Properties predicted by machine learning for possibly hypothetical materials:

We ran ML-DD-RSH-CAM with spin-orbit coupling on Au1 Hf1 In1 (F-43m) and found that its estimated band gap is 0.40 eV.
We ran ML-G0W0 with spin-orbit coupling on Ba2 Ca1 O6 (C2/c) and found that its estimated band gap is 5.58 eV.
We ran ML-HSE06 hybrid DFT on chromium(III) molybdate (P2_1/c) and found that its estimated band gap is 4.08 eV.
When Ga1 Sb1 Se2 Zn2 (P-3m1) is calculated with ML-HSE06 hybrid DFT, the estimated band gap is 0.43 eV.
When Co3 O16 P4 Zn3 (Amm2) is calculated with ML-HSE06 hybrid DFT, the estimated band gap is 4.57 eV.
We ran ML-HSE06 hybrid DFT on F16 Nb6 O1 Sr2 (I4/m) and found that its estimated band gap is 1.78 eV.
We ran ML-HSE06 hybrid DFT on Cl32 Cs2 Hf1 I16 Tc7 Tl14 (Cm) and found that its estimated band gap is 1.64 eV.
When C14H16O3 (P2_1/m) is calculated with ML-HSE06 hybrid DFT, the estimated band gap is 4.20 eV.
When Sr4Zr2SiGeO12 (P-42m) is calculated with ML-G0W0 with spin-orbit coupling, the estimated band gap is 6.05 eV.
When B6 Ba7 O18 Ti1 (R-3) is calculated with ML-HSE06 hybrid DFT, the estimated band gap is 4.37 eV.
When As1 In1 S6 Si1 (P2/m) is calculated with ML-HSE06 hybrid DFT, the estimated band gap is 1.61 eV.
When O8 S18 Sc6 Ti2 V2 W3 (P321) is calculated with an ML model of an optimally tuned hybrid with spin-orbit coupling, the estimated band gap is 1.64 eV.
When Ag2 Hg1 O2 S2 Sn1 (Pmn2_1) is calculated with ML-DD-RSH-CAM with spin-orbit coupling, the estimated band gap is 1.22 eV.
We ran ML-HSE06 hybrid DFT on Ni(VO)2(PO4)2·4H2O (I4/m) and found that its estimated band gap is 3.80 eV.
We ran ML-HSE06 hybrid DFT on As1 I1 Mg1 Sr1 (R-3m) and found that its estimated band gap is 2.52 eV.
When Ba2TaSbO7 (C2/c) is calculated with ML-HSE06 hybrid DFT, the estimated band gap is 4.49 eV.
We ran ML-HSE06 hybrid DFT on Ba2 H5 Ir1 (P4/nmm) and found that its estimated band gap is 0.94 eV.
When C2H3N3OS (P-1) is calculated with ML-HSE06 hybrid DFT, the estimated band gap is 4.23 eV.
We ran ML-HSE06 hybrid DFT on H1 Li2 N1 O6 S2 (C2/c) and found that its estimated band gap is 7.84 eV.
When Np1 O6 Tl2 (Pbcn) is calculated with ML-HSE06 hybrid DFT, the estimated band gap is 2.57 eV.
When Ac1 H9 Re1 (P6_3/mmc) is calculated with ML-HSE06 hybrid DFT, the estimated band gap is 0.00 eV.
We ran ML-HSE06 hybrid DFT on F6 Ni1 Ti1 (Fm-3m) and found that its estimated band gap is 5.24 eV.
We ran ML-HSE06 hybrid DFT on La17Te8C15 (Fm-3m) and found that its estimated band gap is 0.00 eV.
When Bi1 Cd21 Se16 Te7 (Pm) is calculated with ML-evGW0, the estimated band gap is 0.85 eV.
When Ac1 Cu4 La3 O12 (C2/c) is calculated with ML-HSE06 hybrid DFT, the estimated band gap is 1.85 eV.
We ran ML-DD-RSH-CAM with spin-orbit coupling on Nb2O5 (Pmmn) and found that its estimated band gap is 4.71 eV.
We ran ML-HSE06 hybrid DFT on Ga1 Rb2 Se2 Te2 V1 (C2/c) and found that its estimated band gap is 1.69 eV.
We ran ML-HSE06 hybrid DFT on Ca4Sc3FeO16 (P3) and found that its estimated band gap is 3.31 eV.
When Bi4 I1 O16 Ta3 (P1) is calculated with ML-HSE06 hybrid DFT, the estimated band gap is 3.42 eV.
When Cs3 O8 P2 Y1 (P2_1) is calculated with ML-HSE06 hybrid DFT, the estimated band gap is 6.25 eV.
We ran ML-GW (G₀W₀@r2SCAN) on ordered Cd0.25Mg0.75Se (Amm2) and found that its estimated band gap is 3.71 eV.
We ran ML-HSE06 hybrid DFT on VBr2·2H2O (C2/m) and found that its estimated band gap is 3.99 eV.